Machine-learning estimates, not calculations

{"formula": "FeRh (100) grown on InP (100)", "xc": "estimated r²SCAN+rVV10", "remark": "this method failed a lab check: work of separation", "work of separation [J/m^2]": 2.81}
{"formula": "WC (112̄0) grown on tetragonal YSi₂ (103)", "xc": "estimated r²SCAN+rVV10", "work of separation [J/m^2]": 3.21}